Machine-learning estimates, not calculations

Formula & Theory & Remark & Interface separation energy [J/m^2] \\
\hline
cubic ZnRh2O4(100) on cubic CsF(100) & ML-r2SCAN+rVV10 & - & 1.13 \\
hexagonal NbAu2(10-11) on orthorhombic SrHfO3(001) & ML-r2SCAN+rVV10 & this method failed a lab check: work of separation & 1.55 \\
cubic LaPd3(100) on hexagonal Hf2S(0001) & ML-r2SCAN+rVV10 & - & 4.68 \\
tetragonal PtS(101) on tetragonal HfGeO4(001) & ML-r2SCAN+rVV10 & - & 0.5 \\
Fm-3m Pt(111) on P63/mmc Na3P(10-10) & ML-r2SCAN+rVV10 & this method failed a lab check: work of separation & 1.91 \\
cubic ScAl3(111) on rhombohedral CuAlO2(01-12) & ML-r2SCAN+rVV10 & this method failed a lab check: work of separation & 1.27 \\
cubic Al(100) on cubic OsSi(110) & ML-r2SCAN+rVV10 & this method failed a lab check: work of separation & 3.33 \\
rhombohedral Ge4As2Te7(0001) on rhombohedral LaAlO3(0001) & ML-r2SCAN+rVV10 & - & 0.31 \\
rhombohedral LiRhO2(0001) on tetragonal CuInS2(101) & ML-r2SCAN+rVV10 & - & 0.44 \\
P6/mmm NbAu2(10-11) on I4/mmm Pa(110) & ML-r2SCAN+rVV10 & - & 3.74 \\
trigonal BaZnO2(10-12) on cubic CdSe(100) & ML-r2SCAN+rVV10 & - & 1.62 \\
cubic SrPd2(111) on TaN(11-20) [P-62m] & ML-r2SCAN+rVV10 & - & 2.14 \\